Machine-learning estimates (not simulated directly)

| Formula | Symmetry | Case | Theory | Energy cost of swapping two nearby atoms [eV] |
|---|---|---|---|---|
| Zn2FeO2N | Cmc21 | Fe and Zn on each other's sites, charge: 0 | ML-DFT (r2SCAN) | 0.70 |
| Y3SnTe2 | C2/c | Y and Te on each other's sites, charge: 0 | ML-r2SCAN+rVV10 | 5.83 |
| intermetallic V5Be3 | I4/mcm | Be–V exchange defect, charge: 0 | ML-DFT (r2SCAN) | 0.94 |
| vanadium chromium silicide VCr2Si | P4_2/mmc | Si–Cr exchange defect, charge: 0 | ML-DFT (r2SCAN) | 2.13 |
| SrSn2O3 | Pcca | Sn and Sr on each other's sites, charge: 0 | ML-r2SCAN+rVV10 | 1.92 |
| Ga4SbN3 | P-43m | N and Sb on each other's sites, charge: 0 | ML-r2SCAN+rVV10 | -0.09 |
| rhodium platinum phosphide RhPtP4 | P2_1/c | P–Rh exchange defect, charge: 0 | ML-DFT (r2SCAN) | 3.06 |
| InDy3Sb2 | P63/mmc | Dy and In on each other's sites, charge: 0 | ML-DFT (r2SCAN) | 2.44 |
| intermetallic RhPt3 | P4/mmm | Rh–Pt exchange defect, charge: 0 | ML-DFT (r2SCAN) | 0.11 |
| CaPt6B3 | Cm | B and Pt on each other's sites, charge: 0 | ML-DFT (r2SCAN) | 2.94 |
| sodium niobium fluoride Na3NbF7 | Cm | Na–F exchange defect, charge: 0 | ML-DFT (r2SCAN) | 2.37 |
| Y3InS6 | Cmc21 | S and In on each other's sites, charge: 0 | ML-r2SCAN+rVV10 | 3.89 |